Machine-learning estimates, not calculations

Crystal, Method, W_sep [J/m^2]
Pbca PdSe2(001) on P63/mmc SrCuAs(10-10), ML-r2SCAN+rVV10, 0.88